Machine-learning estimates for real and hypothetical materials (not first-principles results).

Calculations on MgTe2(100) deposited on GaAs(110) with ML-r²SCAN+rVV10 (remark: this method failed a lab check) yield a work of separation (WoS) of 0.5 J m⁻². With ML-r²SCAN+rVV10 and HSE06, we obtain for C4H8I2TeO2 [C2/c, monoclinic] a total (electronic + ionic) dielectric constant of 7. With ML-HSE06 + SOC, we obtain for Si0.0625Ge0.9375/Si0.3125Ge0.6875 on Ge0.9Sn0.1(001) (remark: this method failed a lab check) a conduction band offset (second layer relative to the first layer) of -0.1 eV. Calculations on a Mo(110)/KCl(001) stack with ML-r²SCAN+rVV10 (remark: this method failed a lab check) yield an interfacial cleavage energy of 0.4 J m⁻². With ML-r²SCAN+U, we obtain for Mg2CuTa2O8 [C2/c] a shear modulus of 66 GPa. Calculations on the Pt–Cr antisite pair in CrPt3 [Pm-3m, cubic] (charge: 0) with ML-r2SCAN yield a formation energy of a close antisite pair of 0.8 eV. Calculations on a NbIr3/AlGaN2(000-1) Schottky junction with ML-r²SCAN with HSE06 band edges (remark: this method failed a lab check) yield a Schottky barrier Φ_n of 2.1 eV. With ML-HSE06, we obtain for Ti20Mo4N23 [P4/mmm, tetragonal] an estimated band gap of 0.0 eV. With ML-HSE06, we obtain for Rb2VO(P2O7) [P2_12_12_1, orthorhombic] an electronic contribution to the dielectric constant of 2.4. Calculations on Cs5AsSe4Cl2 [Amm2, orthorhombic] with ML-r2SCAN yield an electronic part of the relative permittivity at the r²SCAN level of 3.1. With ML-r2SCAN, we obtain for Be3Cu/a-HfO2, with 4.5 O/nm² at the interface (remark: a learned potential made the glass; this method failed a lab check) an effective metal work function of 3.6 eV. Calculations on the interface of β-Al0.25In0.25Ga1.5O3 with β-Ga0.5Al1.5O3, pseudomorphic on β-Al1.25In0.25Ga0.5O3(010) with an ML model of a dielectric-dependent hybrid + SOC (remark: this method failed a lab check) yield a conduction band offset (second layer relative to the first layer) of 1.6 eV. With ML-r2SCAN, we obtain for Zr4RuIn4 [C2/m, monoclinic] an estimated band gap of 0.0 eV. With ML-r²SCAN with HSE06's shift, we obtain for non-crystalline arsenic-tellurium (11 at.% As and 89 at.% Te) (remark: a learned potential made the glass; this method failed a lab check) an estimated Tauc gap of 0.5 eV. With ML-HSE06, we obtain for Sr2CaFe2CoF12 [P2_1/m, monoclinic] an estimated band gap of 3.3 eV. Calculations on Sr5Ti5O13 [P1, triclinic] with ML-r2SCAN yield a bulk elastic modulus of 142 GPa. With ML-r2SCAN, we obtain for Rb2TiF6 [P-3m1] (remark: without LO-TO splitting) a top zone-centre optical mode of 609 1/cm. With ML-r²SCAN with HSE06's shift, we obtain for amorphous Si73Al18Ca9 oxide (remark: a learned potential made the glass; this method failed a lab check) an estimated Tauc gap of 7.0 eV. With ML-r2SCAN, we obtain for Au2GeMoO6 [C2/m] an electron band mass of 1.2 m₀. With ML-r²SCAN with hybrid band edges, we obtain for a-Hf0.6Ga0.4O1.8/GaSb (remark: a learned potential made the glass; this method failed a lab check) an electron barrier height of 1.7 eV. Calculations on the interface of Ge with Ga0.75Al0.25As, pseudomorphic on In0.25Ga0.75As(001) with ML-HSE06 + SOC (remark: this method failed a lab check) yield a conduction band offset (second layer relative to the first layer) of 0.2 eV. With ML-r²SCAN+rVV10, we obtain for Na8Cu3Sn6As3S22 [Fdd2] (temperature: 300) an isotopically pure average lattice thermal conductivity at 300 K (r2SCAN, BTE) of 0.4 W/m-K. With ML-r2SCAN, we obtain for the Zn–Fe antisite pair in AlZn3Fe28 [I4/mmm, tetragonal] (charge: 0) a formation energy of a close antisite pair of -0.2 eV. Calculations on an YGe/β-Ga2O3(-201) Schottky junction with ML-r²SCAN with HSE06 band edges (remark: this method failed a lab check) yield a Schottky barrier Φ_n of -0.2 eV. With ML-r2SCAN, we obtain for ordered Ba0.5Sr1.5Ge [P2_1/m, monoclinic] a m_h* of 0.7 m₀. With ML-HSE06, we obtain for non-crystalline gallium-arsenic-sulfur (12 at.% Ga, 10 at.% As and 78 at.% S) (remark: a learned potential made the glass) an estimated band gap excluding tail states of 2.4 eV. With ML-r²SCAN+rVV10, we obtain for a neutral tellurium monovacancy (V_Te) in NaSr3GaAs2Te2 [P2_1/c, monoclinic] (Te-rich) a defect formation energy of 4.5 eV. With ML-HSE06, we obtain for FrCs2ScBi2O6 [P2/c, monoclinic] an estimated band gap of 3.6 eV. With ML-HSE06 + SOC, we obtain for the interface of Ge0.1875Si0.8125 with ZnSe, pseudomorphic on InP(001) (remark: this method failed a lab check) a valence band offset (first layer relative to the second layer) of 0.9 eV. Calculations on the interface of β-Al0.25In0.25Ga1.5O3 with β-Al0.75In0.5Ga0.75O3, pseudomorphic on β-Al0.75Ga1.25O3(001) with an ML model of a dielectric-dependent hybrid + SOC (remark: this method failed a lab check) yield a conduction band offset (second layer relative to the first layer) of 0.0 eV. With ML-r²SCAN+rVV10, we obtain for a Sb(0001)/KTaO3(110) stack (remark: this method failed a lab check) an interfacial cleavage energy of 0.3 J m⁻². Calculations on AgNbO3 [Pbca, orthorhombic] with ML-r2SCAN yield a m_h* of 5 m₀.